A machine-learned model estimated all of the following values to approximate the stated functional; they are not calculations or measurements. Some random noise has been added.

Entry for the platinum-carbon pair (Pt$_\text{i}$–C$_\text{Ge}$) in diamond-cubic Ge (#227): ML-predicted HSE06 pair binding energy for neutral pair from neutral constituents (> 0 is attractive) = about 0.3 eV.
The ML-predicted r2SCAN number for the dopant segregation energy (best interface site relative to the semiconductor interior, negative if the interface is preferred) of the gallium-on-Ge substitution at the interface of Au on Ge(100) (remark: an idealized interface) is -0.2 eV.
Within ML-predicted r2SCAN+rVV10, the relaxed film-substrate work of separation for Pd(001) bonded to Pd-terminated PdCoO₂(0001) with 3.6e14 atoms/cm² of sulfur in between (remark: this method has passed no lab check, and failed one on pairs that react) comes to about 3.1 J/m2.
When a pair made of a substitutional O dopant and a substitutional Hf dopant in diamond cubic Si is treated with ML-predicted HSE06, the binding energy of the complex for neutral defects (> 0 is attractive) is 2.60 eV.
For interstitial titanium at the interface between ScSi and Ge(110) (remark: an idealized interface), we find the ML-predicted r2SCAN segregation energy (best interface site versus semiconductor bulk, negative values favour pile-up) to be -3.25 eV.
The ML-predicted r2SCAN functional places the film-substrate work of separation (including relaxation, with the impurity remaining on the surface where it is more stable) for Au(111) on TaSi₂(101̄1) with a sheet density of 4.5e14 manganese atoms per cm² trapped beneath the film (remark: not checked against measurements) at about 2.16 J/m2.
We consider the ZrVSi (relaxed from COD 9008332)/Si(100) heterointerface hosting substitutional beryllium (remark: an idealized interface), for which the ML-predicted r2SCAN segregation energy (final minus initial energy as the dopant leaves the semiconductor interior for the best interface site) is about -2.5 eV.
Modelling substitutional nitrogen on the Si site at the interface of Nb₃In on Si(111) (remark: an idealized interface) with ML-predicted r2SCAN, one finds that the best-site segregation energy is about -2.6 eV.
Checked the ML-predicted HSE06 E_bind (isolated defects minus complex) for neutral defects for As on S's site next to interstitial Li in 2H-WS2 (P63/mmc) and got 1.3 eV.
For the binding energy (positive if they attract) (between neutral defects) of a defect pair of a Sb atom occupying an O lattice site and a P atom occupying a Sn lattice site in rutile tin dioxide, ML-predicted HSE06 yields 2.7 eV.
Turning to iron at an interstitial site attached to the Ga4V cluster in diamond cubic Si (Fd-3m), the ML-predicted HSE06 trap binding energy (last interstitial only, all species neutral, positive if trapped) amounts to about 2.03 eV.
